A fitted model's guesses:

With ML-r²SCAN, we obtain for NaGaTe2 in I-42d an energy of cohesion of 2.79 eV per atom.
With ML-r²SCAN, we obtain for cubic ZnPd3Au4In8 in Pm-3m an energy of cohesion of 3.17 eV per atom.
Calculations on Zn4Si4Ni3Ag3 in C2/m with ML-r²SCAN yield an energy of cohesion of 3.43 eV per atom.
Calculations on monoclinic Cd2SbSi in P2_1/c with ML-r²SCAN+rVV10 yield an energy of cohesion of 2.51 eV per atom.
With ML-r²SCAN, we obtain for tetragonal Ga5Zn2Si in I4/mmm an energy of cohesion of 2.56 eV per atom.
With ML-r²SCAN, we obtain for tetragonal LaInSnF in P4/nmm an energy of cohesion of 4.47 eV per atom.
Calculations on Zr5As2Nb5O5N15 in Cm with ML-r²SCAN yield an energy of cohesion of 6.34 eV per atom.
Calculations on hexagonal Ba7Gd3 in P6_3mc with ML-r²SCAN yield an energy of cohesion of 2.55 eV per atom.
With ML-r²SCAN, we obtain for monoclinic V7Fe6B8 in Pm an energy of cohesion of 5.83 eV per atom.
With ML-r²SCAN+rVV10, we obtain for monoclinic Y6BTe5 in C2/m an energy of cohesion of 5.19 eV per atom.
Calculations on triclinic ordered NaAlTe1.5S0.5 in P1 with ML-r²SCAN+rVV10 yield an energy of cohesion of 3.47 eV per atom.
With ML-r²SCAN, we obtain for cubic Li2Ga3SbO8 in P4_332 an energy of cohesion of 4.70 eV per atom.